Rough figures, taken from calculations and perturbed at random.

As for manganese diffusing interstitially in indium gallium zinc oxide (P2/m, ordered crystalline, charge state +2, unpaired electrons: 5) (remark: In r2SCAN a form with the displaced host atom further from the guest, or the host further rearranged, lies up to 0.4 eV below the lowest compact form), the migration energy along [0 1 0] with approximate r2SCAN meta-GGA comes out at about 1.0 eV.
The approximate r2SCAN meta-GGA result for the migration energy in the (0 0 1) plane of carbon diffusing interstitially in cobalt metal (P6_3/mmc, hcp) is about 1.44 eV.
Note that the approximate r2SCAN meta-GGA migration energy (Em) for three-dimensional transport for nitrogen diffusing interstitially in zirconium oxide (P4_2/nmc, tetragonal, charge state -3) (remark: With this defect the whole of the smaller supercell can distort from the tetragonal structure, and fall in r2SCAN by 1.6 eV; The lowest form's or the saddle's largest moves, in the smaller cell and then in HSE06, add up to over 0.8 Å, so HSE06's value is less sure) is about 1.74 eV.
For reference, the approximate r2SCAN meta-GGA migration energy (Em) for three-dimensional transport for gold diffusing interstitially in strontium titanium oxide (I4/mcm, tetragonal, charge state +1) is about 1.69 eV.
For Ru migration by the interstitial mechanism in MoS2 (P63/mmc, bulk 2H, charge 0) (remark: At the highest saddle the closed shell isn't the lowest electronic state; If the spin changes on the way, to 2 unpaired electrons, the barrier in r2SCAN could be as low as 0.87 eV; If the spin changes on the way, to 2 unpaired electrons, the barrier in HSE06 could be as low as 0.78 eV), the migration energy in the (0 0 1) plane at the approximate HSE06 hybrid DFT level of theory is 1.2 eV.
The approximate r2SCAN meta-GGA number for the migration energy (Em) for three-dimensional transport of diffusion of ruthenium-site zinc via ruthenium vacancies in ruthenium metal is about 1.9 eV.
The approximate r2SCAN meta-GGA value of the migration energy (Em) for three-dimensional transport for carbon diffusing interstitially in yttrium aluminum garnet (Ia-3d, garnet, charge state -2) is about 2.02 eV.
